Calculated results with some random noise added

- TiC, Ga_Ti–V_Ti pair, rock-salt: approximate r2SCAN (remark: The search reached its limit of time before it had tried every likely hop, so a lower path is likelier than usual; In r2SCAN the search met a form with two or more host atoms on other elements' sites, 3.9 eV under the path's top; The C atoms round a vacancy of Ti can bond to each other in many ways, of which a search meets only some) migration barrier (in all three dimensions) 6.53 eV
- BAs, interstitial La atoms carrying total charge +3, zinc-blende: approximate HSE06 (remark: r2SCAN's barrier changed by -0.31 eV from the smaller supercell to the larger, so it may not be converged in the cell's size; The final single points moved r2SCAN's barrier by +0.19 eV, so it depends on the k-points, or on which electronic state a run finds) migration barrier (in all three dimensions) 2.57 eV
- 4H-SiC (P63mc), Be on Si's site next to O on C's site: approximate HSE06 binding energy (Fermi level at the valence band's top) 2.79 eV
- CaF2 (Fm-3m), vacancy of Ca next to interstitial F: approximate HSE06 complex binding energy, v_Ca(-2) + F_i(0) → v_Ca–F_i(-2) 0.06 eV
- α-quartz SiO2, C_Si-C_Si complex: approximate HSE06 (remark: C_Si–C_Si(0) may not be converged; the host may rearrange around C_Si–C_Si(-1)) transition level below conduction band (0/-1) 1.47 eV
- monoclinic HfO2, Ca on Hf's site next to Mg on Hf's site: approximate HSE06 (remark: the host may rearrange around Ca_Hf–Mg_Hf(0); the host may rearrange around Ca_Hf(0)) neutral complex dissociation energy 1.2 eV
- α-Ge, S_Ge substitutional defect as a nearest neighbour of B at a site normally held by Ge: approximate HSE06 energy lowering upon pairing, B_Ge(-1) + S_Ge(+2) → B_Ge–S_Ge(+1) 0.34 eV
- monoclinic ZrO2 (P21/c), silicon in place of one zirconium atom paired with titanium substituting for zirconium: approximate HSE06 energy released by the reaction Si_Zr(0) + Ti_Zr(-1) → Si_Zr–Ti_Zr(-1) 0.79 eV